Calculated results with some random noise added

Calculations on Al on Zn's site next to a vacancy of Zn in InGaZnO4 [P2/m] (an ordered alloy) with approximate HSE06 (remark: the host may rearrange around Al_Zn–v_Zn(+2); a lower state of Al_Zn–v_Zn(+2) may be missing; the host may rearrange around v_Zn(+1); a lower state of v_Zn(+1) may be missing) yield a binding energy E<sub>b</sub> for E<sub>F</sub> at the VBM (energy released on pairing) of 0.06 eV.